Surrogate-model predictions

Pm-3m Sc3InN(110) on I-42d CuInSe2(101) was studied in estimated r²SCAN+rVV10 (remark: this method failed a lab check: work of separation), where its ideal work of separation (W$_{sep}$) equals 2.24 J/m2. Within estimated r²SCAN+rVV10, P63/mmc CuS(0001) on Fm-3m K2O(111) (remark: this method failed a lab check: work of separation) is found to have an ideal work of separation (W$_{sep}$) of 0.71 J/m2. Within estimated r²SCAN+rVV10, the Pm$\bar{3}$m NiAl(110)/R$\bar{3}$ Mo$_3$Te$_4$(10$\bar{1}$1) interface is found to have an ideal work of separation (W$_{sep}$) of 1.07 J/m2. Within estimated r²SCAN+rVV10, the Ir(001)/AlF$_3$(11$\bar{2}$0) (rhombohedral trifluoride type) interface (remark: this method failed a lab check: a work of adhesion's change between two substrates) is found to have a separation work of 0.32 J/m2. Within estimated r²SCAN+rVV10, the Sc(0001)/PdSi(111) (MnP type) interface (remark: this method has passed no lab check, and failed one on pairs that react) is found to have a separation work of 3.58 J/m2. the Pm$\bar{3}$m HoMg(100)/P$\bar{6}$m2 MoC(10$\bar{1}$0) interface was studied in estimated r²SCAN+rVV10, where its ideal work of separation (W$_{sep}$) equals 3.92 J/m2. the R$\bar{3}$m AgScO$_2$(01$\bar{1}$2)/F$\bar{4}$3m CuCl(110) interface was studied in estimated r²SCAN+rVV10, where its ideal work of separation (W$_{sep}$) equals 0.62 J/m2. the P6$_3$/mmc Nb$_4$AlC$_3$(0001)/F$\bar{4}$3m AlAs(110) interface was studied in estimated r²SCAN+rVV10 (remark: this method failed a lab check: work of separation), where its ideal work of separation (W$_{sep}$) equals 2.7 J/m2. Within estimated r²SCAN+rVV10, the P6$_3$/mcm Zr$_5$Ge$_3$(10$\bar{1}$0)/P2$_1$/m Bi$_2$In$_4$S$_9$(100) interface (remark: this method failed a lab check: work of separation) is found to have an ideal work of separation (W$_{sep}$) of 1.89 J/m2. the Pm$\bar{3}$m AuZn(110)/P$\bar{3}$m1 PtS$_2$(0001) interface was studied in estimated r²SCAN+rVV10 (remark: this method failed a lab check: work of separation), where its ideal work of separation (W$_{sep}$) equals 0.72 J/m2. the Pnma MoGe$_2$(101)/R$\bar{3}$m NaN$_3$(01$\bar{1}$2) interface was studied in estimated r²SCAN+rVV10 (remark: this method failed a lab check: work of separation), where its ideal work of separation (W$_{sep}$) equals 0.79 J/m2. P4/mmm FeNi(101) on Pm-3m YPd3(111) was studied in estimated r²SCAN+rVV10, where its ideal work of separation (W$_{sep}$) equals 3.24 J/m2. Within estimated r²SCAN+rVV10, I4/mcm TiSb2(110) on Pm-3m SrTl(111) is found to have an ideal work of separation (W$_{sep}$) of 1.65 J/m2. the Cmcm ScGe$_2$(021)/Pm$\bar{3}$m ZrRh$_3$(110) interface was studied in estimated r²SCAN+rVV10, where its ideal work of separation (W$_{sep}$) equals 4.11 J/m2. Within estimated r²SCAN+rVV10, the NiAl(110)/LaGaO$_3$(010) (orthorhombic perovskite type) interface (remark: this method failed a lab check: a work of adhesion's change between two substrates) is found to have a separation work of 2.02 J/m2. the Ni(001)/ZnGa$_2$O$_4$(001) (spinel type) interface was studied in estimated r²SCAN+rVV10 (remark: this method failed a lab check: a work of adhesion's change between two substrates), where its separation work equals 1.73 J/m2. Within estimated r²SCAN+rVV10, the I4/mmm Y$_2$BiO$_2$(103)/I4/mmm TiH$_2$(101) interface is found to have an ideal work of separation (W$_{sep}$) of 1.24 J/m2. the Fm$\bar{3}$m GdSb(100)/P6$_3$/mmc Tc(0001) interface was studied in estimated r²SCAN+rVV10, where its ideal work of separation (W$_{sep}$) equals 2.8 J/m2. the Cmcm TiSi$_2$(010)/P2$_1$3 RhSi(100) interface was studied in estimated r²SCAN+rVV10, where its ideal work of separation (W$_{sep}$) equals 3.06 J/m2. P63/mmc Ti3SiC2(10-12) on Im-3m Mo(110) was studied in estimated r²SCAN+rVV10, where its ideal work of separation (W$_{sep}$) equals 4.62 J/m2. the Fm$\bar{3}$m Cu(111)/P$\bar{4}$m2 CdZnTe$_2$(112) [zincblende (110)] interface was studied in estimated r²SCAN+rVV10 (remark: this method failed a lab check: work of separation), where its ideal work of separation (W$_{sep}$) equals 1.2 J/m2. the Pnma Cs$_2$S(101)/Pmc2$_1$ InGaN$_2$(010) [wurtzite (10-10)] interface was studied in estimated r²SCAN+rVV10, where its ideal work of separation (W$_{sep}$) equals 0.82 J/m2. Within estimated r²SCAN+rVV10, the P6$_3$/mmc Nd(0001)/Immm V$_3$B$_4$(110) interface is found to have an ideal work of separation (W$_{sep}$) of 3.36 J/m2. Fm-3m Yb(100) on Fd-3m LaPt2(110) was studied in estimated r²SCAN+rVV10, where its ideal work of separation (W$_{sep}$) equals 2.7 J/m2. the Fm$\bar{3}$m Cu(100)/Pm$\bar{3}$m NdB$_6$(111) interface was studied in estimated r²SCAN+rVV10, where its ideal work of separation (W$_{sep}$) equals 2.28 J/m2. Within estimated r²SCAN+rVV10, P42/mnm MoO2(100) on P4/mmm MnPt(001) is found to have an ideal work of separation (W$_{sep}$) of 2.33 J/m2. P42/mnm IrO2(101) on P-6m2 WC(10-10) was studied in estimated r²SCAN+rVV10, where its ideal work of separation (W$_{sep}$) equals 3.13 J/m2. the Fm$\bar{3}$m LuS(100)/Fd$\bar{3}$m ZnGa$_2$O$_4$(100) interface was studied in estimated r²SCAN+rVV10 (remark: this method failed a lab check: work of separation), where its ideal work of separation (W$_{sep}$) equals 2.78 J/m2. Within estimated r²SCAN+rVV10, the Cmmm Ta$_5$B$_6$(010)/F$\bar{4}$3m GaN(100) interface (remark: this method failed a lab check: work of separation) is found to have an ideal work of separation (W$_{sep}$) of 5.38 J/m2. the Fm$\bar{3}$m Ca(100)/P$\bar{3}$m1 CaMg$_2$As$_2$(10$\bar{1}$1) interface was studied in estimated r²SCAN+rVV10 (remark: this method failed a lab check: work of separation), where its ideal work of separation (W$_{sep}$) equals 0.82 J/m2. the P6$_3$/mcm Zr$_5$Al$_3$C(10$\bar{1}$1)/R$\bar{3}$m RbErS$_2$(10$\bar{1}$4) interface was studied in estimated r²SCAN+rVV10 (remark: this method failed a lab check: work of separation), where its ideal work of separation (W$_{sep}$) equals 1.26 J/m2. the Pnnm CuSe$_2$(001)/I4/mcm CsN$_3$(101) interface was studied in estimated r²SCAN+rVV10 (remark: this method failed a lab check: work of separation), where its ideal work of separation (W$_{sep}$) equals 0.43 J/m2.